Machine-learning estimates, not calculations

cubic TmAu(100) covered by α-Ti2Se(100) by ML-r2SCAN+rVV10 → work of separation 3 J/m²
C2/m NbAs2(20-1) on P-1 HfZrO4(101) [baddeleyite (-101)] by ML-r2SCAN+rVV10 (remark: this method failed a lab check: work of separation) → work of separation 1.3 J/m²
cubic YMg(100) covered by tetragonal SrGa4(112) by ML-r2SCAN+rVV10 → work of separation 2.1 J/m²
orthorhombic VB(001) covered by fcc Cu(100) by ML-r2SCAN+rVV10 → work of separation 3.8 J/m²
R-3c GaF3(10-14) on R-3m Al4C3(0001) by ML-r2SCAN+rVV10 → work of separation 0.7 J/m²
P4/nmm TaMoN(001) on P6/mmm AlB2(0001) by ML-r2SCAN+rVV10 → work of separation 2.1 J/m²
fcc Pb(100) covered by fcc Cu(100) by ML-r2SCAN+rVV10 → work of separation 2 J/m²
cubic SrO(100) covered by hexagonal HfB2(11-20) by ML-r2SCAN+rVV10 (remark: this method failed a lab check: work of separation) → work of separation 1.9 J/m²
Pbam PbZrO3(001) on I4/m Ba2CaWO6(001) by ML-r2SCAN+rVV10 → work of separation 2.7 J/m²
Cu3Au(111) on Ta2O5(110) (B-type pentoxide structure) by ML-r2SCAN+rVV10 (remark: this method failed a lab check: a work of adhesion's change between two substrates) → work of separation 1 J/m²
marcasite-type CuSe2(101) covered by MAX-phase Ti2GaN(0001) by ML-r2SCAN+rVV10 → work of separation 4.4 J/m²
Pm-3m TmAu(100) on Pm-3n Nb3Pt(100) by ML-r2SCAN+rVV10 → work of separation 3.7 J/m²
perovskite SrBiO3(011) covered by trigonal Ti2O(0001) by ML-r2SCAN+rVV10 (remark: this method failed a lab check: work of separation) → work of separation 5.3 J/m²
monoclinic HgCdO2(11-1) covered by tetragonal Ta4N5(001) by ML-r2SCAN+rVV10 (remark: this method failed a lab check: work of separation) → work of separation 3.4 J/m²
Cu3Au(111) on Hf-terminated aluminium diboride-type HfB2(0001) by ML-r2SCAN+rVV10 (remark: this method has passed no lab check, and failed one on pairs that react) → work of separation 4.2 J/m²
tetragonal Cu2HgGeS4(110) covered by tetragonal Zr2Ni(101) by ML-r2SCAN+rVV10 (remark: this method failed a lab check: work of separation) → work of separation 3.1 J/m²